Surrogate-model predictions

formula	method	remark	interfacial work of separation [J m-2]
iridium (111) in contact with vanadium nitride (110)	ML-r2SCAN+rVV10	this method has passed no lab check, and failed one on pairs that react	3.6
Ca$_4$Bi$_2$O (001) [I4/mmm] with a Cu$_3$VS$_4$ (100) [P-43m] overlayer	ML-r2SCAN+rVV10	-	1